Estimated by a model fitted to DFT

α-SnO (space group P4/nmm), Be–K complex (Be(Sn)–K(Sn)) by estimated HSE06 -> binding energy for neutral pair from neutral constituents (energy cost of separating the pair) 0.83 eV
HfO2 (space group Pca21), Zr on Hf's site next to interstitial H by ML-estimated HSE06 -> binding energy for (Zr(Hf)–H(i))¹⁻ formed from Zr(Hf)⁰ + H(i)¹⁻ (energy cost of separating the pair) 0.11 eV
diamond cubic Si (space group Fd-3m), Ti–O complex (Ti(Si)–O(i)) by ML-estimated HSE06 -> binding energy for neutral pair from neutral constituents (energy cost of separating the pair) 0.36 eV
4H-SiC (space group P6_3mc), P–vacancy complex (P(C)–V(C)) by surrogate HSE06 -> binding energy for E_F = E_v + E_g/2 (energy cost of separating the pair) 0.46 eV
diamond-cubic Ge (space group Fd-3m), Lu–P complex (Lu(Ge)–P(Ge)) by ML-HSE06 -> binding energy for (Lu(Ge)–P(Ge))⁰ formed from Lu(Ge)¹⁻ + P(Ge)¹⁺ (energy cost of separating the pair) 0.87 eV
monoclinic ZrO2 (space group P2_1/c), K–Si complex (K(Zr)–Si(Zr)) by ML-HSE06 -> binding energy for (K(Zr)–Si(Zr))¹⁺ formed from K(Zr)¹⁺ + Si(Zr)⁰ (energy cost of separating the pair) 1.79 eV
2H-WS2 (space group P6_3/mmc), Si–vacancy complex (Si(W)–V(W)) by surrogate HSE06 -> binding energy for E_F = E_v + E_g/2 (energy cost of separating the pair) 0.57 eV
C (space group Fd-3m), Pd on C's site next to Zn on C's site by ML-HSE06 -> binding energy for (Pd(C)–Zn(C))²⁺ formed from Pd(C)¹⁺ + Zn(C)¹⁺ (energy cost of separating the pair) 4.99 eV
hexagonal GeO2, S–H complex (S(O)–H(i)) by ML-predicted HSE06 -> binding energy for (S(O)–H(i))³⁺ formed from S(O)²⁺ + H(i)¹⁺ (energy cost of separating the pair) -1.04 eV
2H-WSe2, Ga–Nb complex (Ga(Se)–Nb(W)) by surrogate HSE06 -> binding energy for (Ga(Se)–Nb(W))¹⁺ formed from Ga(Se)¹⁺ + Nb(W)¹⁻ + h⁺ (energy cost of separating the pair) 0.63 eV
CuAu-I ordered InGaAs2 (space group P-4m2), Na on Ga's site next to interstitial F, an ordered alloy by ML-estimated HSE06 -> binding energy for n-type limit, E_F = E_c (energy cost of separating the pair) 0.06 eV
fluorite CaF2, Al–Na complex (Al(Ca)–Na(i)) by surrogate HSE06 -> binding energy for E_F = E_v + E_g/2 (energy cost of separating the pair) 0.03 eV